# Machine-learning estimates for real and hypothetical materials

ML-r2SCAN run on a-HfO₂ with a Sc₃Ti overlayer (remark: a learned potential made the glass; this method failed a lab check) finished: Φ_m,eff = 3.37 eV
ML-r2SCAN run on Ra₂Si (#225), (331) face finished: E_surf = 0.40 J/m2